Rough figures, taken from calculations and perturbed at random

Formula & Symmetry & Case & Functional & Charge-neutral pair binding energy [eV] \\
\hline
HfO2 & Pca21 & silicon on the hafnium site next to an oxygen vacancy & approximate HSE06 & 0.75 \\